Estimated by a model fitted to DFT

At the ML-r²SCAN+rVV10 level, CoAl(110) on LiTaO3(10−10) (lithium niobate structure) (remark: this method failed a lab check: a work of adhesion's change between two substrates) shows an ideal work of separation (W_sep) of 1.35 J m⁻².

According to ML-r²SCAN+rVV10, tetragonal MnAl(001)/rhombohedral Ga₃PO₇(112̄0) (remark: this method failed a lab check: work of separation) has a separation work of 2.82 J m⁻².

According to ML-r²SCAN+rVV10, body-centered cubic Ta(100)/hexagonal Nb₃Se₄(101̄0) has a separation work of 2.28 J m⁻².

At the ML-r²SCAN+rVV10 level, chalcopyrite-type ZnSnSb₂(110)/tetragonal MgH₂(110) shows a separation work of 0.72 J m⁻².

At the ML-r²SCAN+rVV10 level, Pnma Ni2Si(101) on Cmcm YGe(111) shows a separation work of 2.69 J m⁻².

According to ML-r²SCAN+rVV10, Fm-3m Co2FeAl(100) on Fm-3m NaI(100) (remark: this method failed a lab check: work of separation) has a separation work of 0.79 J m⁻².

According to ML-r²SCAN+rVV10, cubic SrHg(100)/face-centered cubic Au(110) has a separation work of 2.61 J m⁻².

According to ML-r²SCAN+rVV10, I4/mmm VNi3(112) on Fm-3m Mg2Sn(111) (remark: this method failed a lab check: work of separation) has a separation work of 2.11 J m⁻².

At the ML-r²SCAN+rVV10 level, cubic TbHg(110)/cubic TiC(100) shows a separation work of 2.34 J m⁻².

According to ML-r²SCAN+rVV10, rock-salt NbN(100)/hexagonal GaS(0001) (remark: this method failed a lab check: work of separation) has a separation work of 0.8 J m⁻².

At the ML-r²SCAN+rVV10 level, hexagonal NbSi₂(101̄0)/CsCl-type PrMg(110) shows a separation work of 2.68 J m⁻².

At the ML-r²SCAN+rVV10 level, rhombohedral Ga₂O₃(011̄2)/orthorhombic AlInN₂(010) [wurtzite (10-10)] shows a separation work of 1.55 J m⁻².

At the ML-r²SCAN+rVV10 level, orthorhombic NiSi(111)/tetragonal K₂HgO₂(110) (remark: this method failed a lab check: work of separation) shows a separation work of 1.24 J m⁻².

At the ML-r²SCAN+rVV10 level, hexagonal Ta₃AlC₂(0001)/α-CaF₂(110) (remark: this method failed a lab check: work of separation) shows a separation work of 0.79 J m⁻².

According to ML-r²SCAN+rVV10, P63/mmc Hf2S(10-12) on I4/m Ti4O5(001) has a separation work of 2.6 J m⁻².

According to ML-r²SCAN+rVV10, Fm-3m Rh2P(111) on R-3m Sb(0001) has a separation work of 1.29 J m⁻².

According to ML-r²SCAN+rVV10, R-3m RbLaS2(10-14) on P-3m1 ZrS2(0001) has a separation work of 0.39 J m⁻².

According to ML-r²SCAN+rVV10, monoclinic Ir₄Si₅(001)/monoclinic Ba₂ZnO₃(001) (remark: this method failed a lab check: work of separation) has a separation work of 1.92 J m⁻².

According to ML-r²SCAN+rVV10, tetragonal TaTe₄(110)/Th3P4-type Th₃Sb₄(110) (remark: this method failed a lab check: work of separation) has a separation work of 0.88 J m⁻².

At the ML-r²SCAN+rVV10 level, CaCu5-type YCo₅(0001)/trigonal Ag₂F(101̄0) shows a separation work of 2.56 J m⁻².

At the ML-r²SCAN+rVV10 level, hexagonal VB₂(101̄1)/hexagonal AuSn(101̄0) shows a separation work of 1.63 J m⁻².

According to ML-r²SCAN+rVV10, tetragonal FePt(101)/orthorhombic GdScO₃(110) (remark: this method failed a lab check: work of separation) has a separation work of 1.3 J m⁻².

At the ML-r²SCAN+rVV10 level, cuprite Cu₂O(110)/half-Heusler TmNiSb(100) shows a separation work of 2.42 J m⁻².

At the ML-r²SCAN+rVV10 level, hexagonal V₂AlC(0001)/B1 LiH(100) (remark: this method failed a lab check: work of separation) shows a separation work of 1.61 J m⁻².